ML-r2SCAN meta-GGA gives the (111) facet of Mg-Ni-Au compound Mg₈NiAu₂ (C2/m, No. 12) a specific surface energy of 0.91 J/m^2.

ML-r2SCAN+rVV10 gives a neutral vacancy on the tungsten sublattice (V_W) in WSe₂ (tungsten(IV) selenide) (R3m, No. 160) (tungsten chemical potential at its upper limit) a defect formation enthalpy ΔH_f of 5.45 eV.